# A fitted model's guesses for possibly hypothetical materials (not first-principles results)

Calculations on Cu2SnTeS2 in P212121 with ML-DFT (r2SCAN) yield a mean lattice thermal conductivity with one isotope of each element at 300 K by the Boltzmann equation in r2SCAN of 3.14 W/(m K).
Calculations on La2O3–SiO2–Y2O3 glass (42.9 mol% La2O3, 49.6 mol% SiO2, 7.5 mol% Y2O3) with ML-DFT (r2SCAN) (remark: a learned potential made the glass) yield a formation energy of -3.47 eV/atom.
Calculations on amorphous Fe52Ta48 oxide with ML-r²SCAN with HSE06's shift (remark: a learned potential made the glass; this method failed a lab check) yield an estimated Tauc gap of 4.26 eV.
With ML-r²SCAN+rVV10, we obtain for a Rh(001)/Mo-ended tungsten carbide-structured MoC(0001) stack (remark: this method failed a lab check) a work of separation of 5.89 J/m².
Calculations on N_O in M-type holmium tantalate with ML-hybrid DFT (HSE06) (remark: further charges may be stable; 4f levels left out) yield a transition level above valence band (0/-1) of 1.92 eV.
Calculations on ScSi2 in I4/mmm with ML-DFT (r2SCAN) yield a plasma frequency of 6.32 eV.
Calculations on the a-SiO2/a-HfO2 interface with Pr–Ge oxide interlayer (cation ratio 75:25) with ML-DFT (r2SCAN) (remark: a learned potential made the glass; this method failed a lab check; the HfO2 is largely crystalline) yield a threshold shift of -0.486 V.
With ML-r²SCAN and r²SCAN+rVV10, we obtain for Na3AlGa2Sn2GeP6 in R3 an electronic permittivity of 9.9.
With ML-r²SCAN+rVV10, we obtain for C8H14I2N2 in Cmce a hole mass of 2.73 m_e.
Calculations on ordered In0.5Ga0.5F3 in P-1 with ML-r²SCAN+U and HSE06 yield an electronic permittivity of 2.20.
With ML-DFT (r2SCAN), we obtain for the Sc–V exchange defect in VSc in Pmma (charge: 0) an energy to exchange two nearby atoms of 1.00 eV.
Calculations on Ta2C (tantalum hemicarbide) in P2/c with ML-DFT (r2SCAN) (remark: without LO-TO splitting) yield a highest zone-center phonon of 692 cm-1.
Calculations on Ta2O5–WO3–SiO2 glass (46 mol% Ta2O5, 29.2 mol% WO3, 24.8 mol% SiO2) with ML-r²SCAN with HSE06's shift (remark: a learned potential made the glass; this method failed a lab check) yield an estimated Tauc gap of 4.35 eV.
Calculations on Ga and P on each other's sites in LiYGaPN4 in I-4 (charge: 0) with ML-DFT (r2SCAN) yield an energy to exchange two nearby atoms of 1.74 eV.
Calculations on ScPtGe in P63mc with ML-r²SCAN, quasi-harmonic to first order yield a mean linear thermal expansion at 300 K by r2SCAN of 11.0 10⁻⁶/K.
With ML-r²SCAN+rVV10, we obtain for an Al(111)/CrB-structured TaB(111) stack (remark: this method failed a lab check) a work of separation of 3.29 J/m².